Estimates for ideal, clean interfaces

film of PaN(111) on K$_{3}$Sb(0001) by estimated r2SCAN+rVV10 (remark: this method failed a lab check: work of separation) → work per unit area to separate the interface into two free surfaces 0.58 J m-2
film of NiSi$_{2}$(111) on RbLuO$_{2}$(0001) by estimated r2SCAN+rVV10 (remark: this method failed a lab check: work of separation) → work per unit area to separate the interface into two free surfaces 0.56 J m-2
interface between Au(001) and Co-terminated CoSi(111) by estimated r2SCAN+rVV10 (remark: this method has passed no lab check, and failed one on pairs that react) → reversible work per unit area to separate the interface into two free surfaces 2.63 J m-2
P-3m1 CaMg2Sb2(0001) on R-3m Tl2O(0001) by estimated r2SCAN+rVV10 → work per unit area to separate the interface into two free surfaces 0.43 J m-2
film of VTc(110) on Nb$_{5}$Te$_{4}$(100) by estimated r2SCAN+rVV10 → work per unit area to separate the interface into two free surfaces 1.55 J m-2
film of tetragonal GeO$_{2}$(110) on KCl(110) by estimated r2SCAN+rVV10 → work per unit area to separate the interface into two free surfaces 0.72 J m-2
interface between Li(110) and C49-structured TiSi$_{2}$(111) by estimated r2SCAN+rVV10 (remark: this method has passed no lab check, and failed one on pairs that react) → reversible work per unit area to separate the interface into two free surfaces 1.94 J m-2
film of ZrRh$_{3}$(110) on ScPt$_{3}$(111) by estimated r2SCAN+rVV10 → work per unit area to separate the interface into two free surfaces 3.77 J m-2
Pm-3n Nb3Te(111) on P63/mmc Re(0001) by estimated r2SCAN+rVV10 → work per unit area to separate the interface into two free surfaces 4.14 J m-2
film of LaSn$_{3}$(111) on Ba$_{2}$HfS$_{4}$(001) by estimated r2SCAN+rVV10 (remark: this method failed a lab check: work of separation) → work per unit area to separate the interface into two free surfaces 0.6 J m-2
film of Ca$_{3}$SnO(110) on cubic GeTe(110) by estimated r2SCAN+rVV10 → work per unit area to separate the interface into two free surfaces 1.14 J m-2
Pm-3m Rb3AuO(110) on R-3m RbLaSe2(10-14) by estimated r2SCAN+rVV10 → work per unit area to separate the interface into two free surfaces 0.57 J m-2
film of YB$_{2}$(10$\bar{1}$1) on TaNi$_{3}$(001) by estimated r2SCAN+rVV10 → work per unit area to separate the interface into two free surfaces 3.51 J m-2
P63/mmc Co(0001) on Pmn21 Ag3PS4(010) by estimated r2SCAN+rVV10 (remark: this method failed a lab check: work of separation) → work per unit area to separate the interface into two free surfaces 1.68 J m-2
film of ZrTe$_{2}$(0001) on Ir(100) by estimated r2SCAN+rVV10 → work per unit area to separate the interface into two free surfaces 1.7 J m-2
F-43m AlSb(111)B on P63/mmc WS2(0001) by estimated r2SCAN+rVV10 → work per unit area to separate the interface into two free surfaces 0.32 J m-2